Y2CuAuO4 (yttrium copper gold oxide) (No. 187) / ML-r²SCAN / electron effective mass in the ab plane: 0.74 m_e
AgGa3P2Te2 (No. 115) / ML-r2SCAN+rVV10 / electron effective mass in the ab plane: 0.120 m_e